# Estimates from a network trained on simulations for known or invented materials

crystal	theory	remark	Vth shift [V]
a-SiO2/a-HfO2 interface with Sm–Gd oxide interlayer (cation ratio 75:25)	ML-r²SCAN	a learned potential made the glass; this method failed a lab check; the HfO2 is largely crystalline	-0.49
a-SiO2/a-HfO2 interface with Sm–Ta oxide interlayer (cation ratio 50:50)	ML-r²SCAN	a learned potential made the glass; this method failed a lab check; the HfO2 is largely crystalline	-0.25
a-SiO2/a-HfO2 interface with Ba–Sc oxide interlayer (cation ratio 75:25)	ML-r²SCAN	a learned potential made the glass; this method failed a lab check; the HfO2 is largely crystalline	-1.13
a-SiO2/a-HfO2 interface with Al–Tl oxide interlayer (cation ratio 50:50)	ML-r²SCAN	a learned potential made the glass; this method failed a lab check; the HfO2 is largely crystalline	-0.73
a-SiO2/a-HfO2 interface with Tb–Po oxide interlayer (cation ratio 75:25)	ML-r²SCAN	a learned potential made the glass; this method failed a lab check; the HfO2 is largely crystalline	-0.70
a-SiO2/a-HfO2 interface with Gd–Tb oxide interlayer (cation ratio 75:25)	ML-r²SCAN	a learned potential made the glass; this method failed a lab check; the HfO2 is largely crystalline	-0.44
a-SiO2/a-HfO2 interface with B–Sn oxide interlayer (cation ratio 50:50)	ML-r²SCAN	a learned potential made the glass; this method failed a lab check; the HfO2 is largely crystalline	-0.08
amorphous SiO2/HfO2 with an oxide layer of 50% Sn and 50% Nd	ML-r²SCAN	a learned potential made the glass; this method failed a lab check; the HfO2 is largely crystalline	-0.31
a-SiO2/a-HfO2 interface with Eu–Y oxide interlayer (cation ratio 75:25)	ML-r²SCAN	a learned potential made the glass; this method failed a lab check; the HfO2 is largely crystalline	-0.40
a-SiO2/a-HfO2 interface with P–Eu oxide interlayer (cation ratio 75:25)	ML-r²SCAN	a learned potential made the glass; this method failed a lab check; the HfO2 is largely crystalline	-0.47
a-SiO2/a-HfO2 heterostructure with a ternary oxide interlayer of 50 cation% Ga and 50 cation% Ce at a cation sheet density of 3.6×10¹⁴ cm⁻²	ML-r²SCAN	a learned potential made the glass; this method failed a lab check; the HfO2 is largely crystalline	-0.28
a-SiO2/a-HfO2 interface with Al–Sc oxide interlayer (cation ratio 50:50)	ML-r²SCAN	a learned potential made the glass; this method failed a lab check; the HfO2 is largely crystalline	-0.02
amorphous SiO2/HfO2 with an oxide layer of 75% Pa and 25% Nd	ML-r²SCAN	a learned potential made the glass; this method failed a lab check; the HfO2 is largely crystalline	-0.22
a-SiO2/a-HfO2 interface with Po–Eu oxide interlayer (cation ratio 75:25)	ML-r²SCAN	a learned potential made the glass; this method failed a lab check; the HfO2 is largely crystalline	-0.82
amorphous SiO2/HfO2 with an oxide layer of 50% Tm and 50% Y	ML-r²SCAN	a learned potential made the glass; this method failed a lab check; the HfO2 is largely crystalline	-0.32
amorphous SiO2/HfO2 with an oxide layer of 75% Rb and 25% Li	ML-r²SCAN	a learned potential made the glass; this method failed a lab check; the HfO2 is largely crystalline	-1.98
amorphous SiO2/HfO2 with an oxide layer of 75% Na and 25% La	ML-r²SCAN	a learned potential made the glass; this method failed a lab check; the HfO2 is largely crystalline	-1.41
a-SiO2/a-HfO2 interface with La–Ce oxide interlayer (cation ratio 50:50)	ML-r²SCAN	a learned potential made the glass; this method failed a lab check; the HfO2 is largely crystalline	-0.54
a-SiO2/a-HfO2 interface with Ag–Tb oxide interlayer (cation ratio 75:25)	ML-r²SCAN	a learned potential made the glass; this method failed a lab check; the HfO2 is largely crystalline	-0.88
amorphous SiO2/HfO2 with an oxide layer of 50% Ag and 50% Tl	ML-r²SCAN	a learned potential made the glass; this method failed a lab check; the HfO2 is largely crystalline	-1.01
amorphous SiO2/HfO2 with an oxide layer of 75% Dy and 25% Ce	ML-r²SCAN	a learned potential made the glass; this method failed a lab check; the HfO2 is largely crystalline	-0.44
a-SiO2/a-HfO2 interface with Ga–Th oxide interlayer (cation ratio 50:50)	ML-r²SCAN	a learned potential made the glass; this method failed a lab check; the HfO2 is largely crystalline	-0.14
a-SiO2/a-HfO2 interface with Tl–Al oxide interlayer (cation ratio 75:25)	ML-r²SCAN	a learned potential made the glass; this method failed a lab check; the HfO2 is largely crystalline	-1.03
a-SiO2/a-HfO2 interface with Pm–Ho oxide interlayer (cation ratio 75:25)	ML-r²SCAN	a learned potential made the glass; this method failed a lab check; the HfO2 is largely crystalline	-0.50
amorphous SiO2/HfO2 with an oxide layer of 50% Ag and 50% Pa	ML-r²SCAN	a learned potential made the glass; this method failed a lab check; the HfO2 is largely crystalline	-0.59
a-SiO2/a-HfO2 interface with Gd–Ag oxide interlayer (cation ratio 75:25)	ML-r²SCAN	a learned potential made the glass; this method failed a lab check; the HfO2 is largely crystalline	-0.72
a-SiO2/a-HfO2 interface with Ag–Pb oxide interlayer (cation ratio 75:25)	ML-r²SCAN	a learned potential made the glass; this method failed a lab check; the HfO2 is largely crystalline	-0.93
amorphous SiO2/HfO2 with an oxide layer of 75% Be and 25% Ba	ML-r²SCAN	a learned potential made the glass; this method failed a lab check; the HfO2 is largely crystalline	-0.42
a-SiO2/a-HfO2 interface with Ac–Ge oxide interlayer (cation ratio 50:50)	ML-r²SCAN	a learned potential made the glass; this method failed a lab check; the HfO2 is largely crystalline	-0.41
a-SiO2/a-HfO2 interface with Sc–Sn oxide interlayer (cation ratio 50:50)	ML-r²SCAN	a learned potential made the glass; this method failed a lab check; the HfO2 is largely crystalline	-0.10
a-SiO2/a-HfO2 heterostructure with a ternary oxide interlayer of 50 cation% Pr and 50 cation% In at a cation sheet density of 3.6×10¹⁴ cm⁻²	ML-r²SCAN	a learned potential made the glass; this method failed a lab check; the HfO2 is largely crystalline	-0.41
amorphous SiO2/HfO2 stack with a layer of cerium oxide at a cation areal density of 10.9×10¹⁴ cm⁻²	ML-r²SCAN	a learned potential made the glass; this method failed a lab check; the HfO2 is largely crystalline	-0.49